All values below are estimates from a machine-learned model of what the named method would give, not calculations or measurements. Some random noise has been added.

For reference, the ML-predicted r2SCAN segregation energy (energy change on moving the dopant from inside the semiconductor to its most stable interface site) for ZrC on Si(110) with interstitial Mn at the interface (remark: an idealized interface) is -1.7 eV.
[ML-predicted r2SCAN] The dopant segregation energy for an interface between YGe (CrB type) and Si(100) containing Na at an interstitial site (remark: an idealized interface) is -1.1 eV.
Turning to Cu at an interstitial site in the interfacial region of TaCr$_2$ (relaxed from COD 1527318)/Si(111) (remark: an idealized interface), the ML-predicted r2SCAN energy of segregation (dopant at the optimal interface site minus dopant in the semiconductor) amounts to -1.84 eV.
The ML-predicted r2SCAN functional places the solute segregation energy (energy with the dopant at its preferred interface site less that with it in the semiconductor) for one Se atom in place of a host Si atom placed at the TaGe$_2$-on-Si(110) interface (remark: an idealized interface) at -2.60 eV.
The predicted capture energy (drop in energy on adding one neutral interstitial to the neutral cluster) for interstitial Al bound to the vacancy-dopant cluster SV in Si (elemental silicon), using ML-predicted HSE06, is about 4.96 eV.
Within the ML-predicted r2SCAN+rVV10 approximation, the relaxed adhesion energy (work per area to split the interface, minimized over which surface keeps the impurity) for Pd(001) on Si$_3$N$_4$(0001) (β-silicon nitride structure) with C impurities at 9.3e14 cm⁻² where the two meet (remark: this method failed its lab check) takes the value about 1.8 J/m².
For a system consisting of interstitial Mn where Ti$_5$Si$_3$ (Mn5Si3 type) meets Ge(100) (remark: an idealized interface), the ML-predicted r2SCAN segregation energy (best interface site versus semiconductor bulk, negative values favour pile-up) is about -3.11 eV.
